Estimates, from a fitted model

For each compound: ML-estimated band gap E_g [eV]; ML-estimated Debye temperature [kelvins]
O6 Ru1 Sr4 | 1.14 380
Ba3ErRu2Se9 | 0.52 190
Tb3GdS6 | 2.07 290
As2SnTl2O6 | 2.93 230
Cu1 Ni1 O8 Te3 [C2/c] | 2.81 310
S6 Sm1 Tl9 | 1.21 120
NaTmSe1.2Te0.8O8 | 3.95 360
Hf2 La1 Se6 Tl1 | 1.10 180
Yb11O20 | 4.44 390
Cs2ZrBr2F4 | 4.98 170
La0.41Pb0.59MnO3 [R-3c] | 1.17 400
Ag5 Ge1 In3 S9 | 1.84 210
Fe1 Gd1 O9 Ti3 | 2.06 560
As2 C2 Co1 | 1.29 320
NaLaO2 | 5.24 380
Eu1 Rb1 Se4 | 1.34 170
Ag2 Cd1 Ge1 Se4 [I-4] | 1.40 180
Ag2 Se2 Zn1 | 1.13 180
Cl6 Li1 Rb2 Sc1 | 5.77 240
Ag3 Se3 Y1 | 1.11 190
GdB65.96Al0.04 | 1.05 1100
Bi1 In1 O8 V2 | 2.36 340
B1 Nd3 O3 S3 | 2.55 330
I3 Tc1 [Pmmn] | 0.99 110